# ML estimates for materials that may not exist (not first-principles results)

Y2Ni4PdHf3 (space group P-4m2); ML-r²SCAN; predicted energy gap 0.0 eV
Sr5Rh2Pd2Co4H5F (space group I-4m2); ML-GGA-PBEsol; predicted energy gap 0.0 eV